crystal & symmetry & system & theory & E$_{surf}$ [J/m2] \\
\hline
Zr$_4$NbB$_4$(001) & I4/m & - & ML-r²SCAN & 1.82 \\
SmMoO$_4$Cl(40-1) & C2/m & - & ML-r²SCAN & 0.45 \\
Mg$_3$AlAg$_7$Sn$_5$Se$_{16}$(110) & I-42m & - & ML-r2SCAN+rVV10 & 0.41 \\
YMn2H & C2 & (001) face & ML-r²SCAN & 1.29 \\
RbO$_8$(0001) & P6$_3$/mmc & - & ML-r²SCAN & 0.13 \\
Sc$_2$Mn$_{12}$Si$_7$(21-31) & P-6 & - & ML-r²SCAN & 1.77 \\
Mn4RhAl & Amm2 & (113) surface & ML-r²SCAN & 1.74 \\
Pd3Te & I-4 & (103) surface & ML-r2SCAN+rVV10 & 1.04 \\
Hg2AlPSe2 & P63mc & (11-22) surface & ML-r²SCAN & 0.36 \\
Nb$_6$N$_7$(10-14) & R-3 & - & ML-r²SCAN & 1.56 \\
ordered SbBr$_{2.5}$Cl$_{0.5}$(011) & P1 & - & ML-r2SCAN+rVV10 & 0.13 \\
CsKMg$_2$Sb$_3$H$_2$F$_{13}$(100) & P2$_1$ & - & ML-r2SCAN+rVV10 & 0.32 \\
CsCu$_2$TaSe$_4$(100) & Ama2 & - & ML-r²SCAN & 0.18 \\
Y2SiO5 & P21/c & (10-1) surface & ML-r²SCAN & 0.96 \\
Sc$_5$Sn$_3$N(0001) & P6$_3$/mcm & - & ML-r²SCAN & 1.22 \\
Ba$_4$HfN$_4$(101) & P-1 & - & ML-r²SCAN & 0.55 \\